Approximate values: calculated results with some random noise added.

Modelling K diffusing interstitially in 4H-SiC (1+ charge state) (remark: r2SCAN's barrier changed by -0.42 eV from the smaller supercell to the larger, so it may not be converged in the cell's size; At the highest saddle the closed shell isn't the lowest electronic state) with approximate hybrid DFT (HSE06), one finds that the migration energy barrier Em parallel to the (0 0 1) plane is about 2.14 eV.
The approximate DFT (r2SCAN) value of the vacancy–solute binding energy (positive values indicate attraction) for the Au–vacancy pair moving on the Ir sublattice in fcc Ir is 0.36 eV.
Our approximate r²SCAN+rVV10 with HSE06 band edges estimate of the p-type SBH for monoclinic TaSb2(10-1)/trigonal ZrS2(0001) (remark: this method failed a lab check: a barrier's change between two metals on one substrate) is about 0.92 eV.
Approximate hybrid DFT (HSE06) | the C_O-C_O complex in ordered Hf0.5Zr0.5O2 (Pc, #7, chemically ordered alloy) (remark: a level of C_O–C_O may be missing) | (-2/-4) thermodynamic transition level below the conduction band edge | about 0.86 eV
Note that the approximate hybrid DFT (HSE06) pair binding energy for neutral defects (energy cost of separating the pair) for the H_i-O_i complex in beta-Si3N4 (P6_3/m, #176) is about 2.77 eV.
Applied to the H_i-H_i complex in ZnTe (F-43m, #216), approximate hybrid DFT (HSE06) gives the pair binding energy for neutral defects (energy cost of separating the pair) as about 4.1 eV.
Question: For Mg on In's site next to Si on In's site in bixbyite In2O3 (Ia-3), what is the pair binding energy for Mg_In′ + Si_In^• -> (Mg_In–Si_In)^× (energy cost of separating the pair) in approximate hybrid DFT (HSE06)? Answer: about 0.62 eV.
Approximate DFT (r2SCAN) puts the energy at the In site in bulk In0.5Al0.5As relative to the main interface site for an interfacial Sn impurity occupying the Al, Ga or In site in the In0.5Al0.5As-on-In0.5Ga0.5As(001) heterostructure (1.44 x 10^14 cm^-2) at 0.1 eV.
Note that the approximate DFT (r2SCAN) mean segregation energy ΔE_seg per point defect for a (10-13) grain boundary in Ru with C in hole 1 and O for its tight atom is about -1.3 eV.
Note that the approximate DFT (r2SCAN) lowest energy found relative to the nearest-neighbour configuration for defects 4.44 Å apart in charge state +2 for Cl on S's site next to Cl on S's site in 2H-MoS2 (P63/mmc) (remark: Cl_S–Cl_S(+2) has its parts in two layers) is about 0.3 eV.
Note that the approximate hybrid DFT (HSE06) (+2/0) thermodynamic transition level above the valence band edge for the Ge_La-Ge_La complex in hexagonal La2O3 (P-3m1, #164) is about 3.5 eV.
This section concerns SbI3 on phosphorene, whose conduction band offset of SbI3 with respect to phosphorene in approximate r²SCAN+rVV10 with HSE06 band edges is about -0.08 eV.
Here the (+2/+1) thermodynamic transition level above the valence band edge for the Sn_Ga-V_In complex in InGaZnO4 (P2/m, #10, chemically ordered alloy) (remark: Sn_Ga–v_In(+2) can rearrange into a lower defect; the host may rearrange around Sn_Ga–v_In(+2); a lower state of Sn_Ga–v_In(+2) may be missing; the host may rearrange around Sn_Ga–v_In(+1); Sn_Ga–v_In can rearrange into a lower defect) is given by approximate DFT (r2SCAN) as -0.44 eV.
The table lists the approximate DFT (r2SCAN) energy with respect to the principal interfacial site when replacing Ga in the eighth atomic plane of GaAs for Sc in place of Al or Ga at the interface of AlAs on GaAs(001) (1.56×10¹⁴ per cm²) as about 0.1 eV.
